None of the values below was calculated or measured; each is a machine-learned estimate of what the named method would yield. Some random noise has been added.

Surrogate r2SCAN puts the bulk-to-interface segregation energy for interstitial Pt at the interface that Si(111) forms with Ir (remark: an idealized interface) at -2.9 eV.
Our surrogate HSE06 estimate of the pairing energy (energy released on pairing) for neutral pair from neutral constituents for the Ba<sub>In</sub>–Cd<sub>In</sub> complex in indium phosphide (InP) is 0.3 eV.
The table lists the surrogate HSE06 neutral-interstitial binding energy for the defect in Ge (germanium) made by adding an extra Al atom between lattice sites to the dopant-decorated vacancy CV as 6.23 eV.
Entry for Fe(110) deposited over 8.6 atoms of F per square nanometre on CuAl2-type Ni<sub>2</sub>B(101) (remark: not checked against measurements): surrogate r2SCAN work of separation (relaxed, with the impurity staying on whichever surface gives the lower energy) = about 0.83 J/m^2.
The association energy (neutral defects, energy released on pairing) obtained with surrogate HSE06 for a Pd(i)-Cl(O) pair in tetragonal strontium titanium trioxide (I4/mcm) is 0.4 eV.
Using surrogate r2SCAN, we find that the relaxed adhesion energy (work per area to split the interface, minimized over which surface keeps the impurity) for bixbyite-type Sc<sub>2</sub>O<sub>3</sub>(110) coated with Ag(001), with F impurities at 5.9e14 cm⁻² at the boundary (remark: not checked against measurements) is about 1.10 J/m^2.
The entry for an interface between SrGe and Si(110) containing one Mn atom in an interstitial position (remark: an idealized interface) records the surrogate r2SCAN interface segregation energy (referenced to the dopant inside the semiconductor, negative if the best interface site attracts it) as -1.3 eV.
If surrogate r2SCAN is used for a film of Rh(001) on δ-MoN-type MoN(10-11) with 1.0e15 O atoms per square centimetre at the interface (remark: not checked against measurements), the resulting interfacial work of separation (both surfaces relaxed, impurity retained by the one that binds it more strongly) is 1.5 J/m^2.
The binding energy of the complex for neutral defects (positive if bound) that surrogate HSE06 assigns to the Scᵢ-Feᵢ associate in zinc-blende SiGe (F4̄3m, no. 216, modeled as an ordered alloy) is about 1.5 eV.
The surrogate r2SCAN number for the interfacial segregation energy of an interstitial N atom at the interface that Si(110) forms with SrSi (remark: an idealized interface) is -3.4 eV.
The table lists the surrogate r2SCAN dopant segregation energy (positive if the dopant prefers the semiconductor interior to every interface site) for an interstitial Zn atom located at the Ge(100)/Mo<sub>3</sub>Ge (A15) boundary (remark: an idealized interface) as about -2.7 eV.
Modelling the NbB/Si(111) heterointerface hosting an extra Mn atom between lattice sites (remark: an idealized interface) with surrogate r2SCAN, one finds that the dopant segregation energy is -1.9 eV.
Using surrogate r²SCAN+rVV10, we find that the impurity-modified work of separation for W5Si3-type W<sub>5</sub>Si<sub>3</sub>(101) coated with Cu(001), with 5.8 atoms/nm² of S at the boundary (remark: this method has passed no lab check, and failed one on pairs that react) is about 1.53 J/m^2.
Surrogate r2SCAN separation energy per unit area (after relaxation, impurity kept on the side that minimizes the energy) for the Re(0001)/zircon-type YVO<sub>4</sub>(100) interface after the addition of C at an areal density of 4.5 nm^-2 (remark: not checked against measurements): about 0.9 J/m^2.
For reference, the surrogate r²SCAN+rVV10 relaxed separation work (lower of the values for leaving the impurity on the film or on the substrate) for the TiN(001)/FeB-type TiB(210) stack with a sheet density of 8.9e14 Cl atoms per cm² between the layers (remark: this method has passed no lab check, and failed one on pairs that react) is about 0.9 J/m^2.
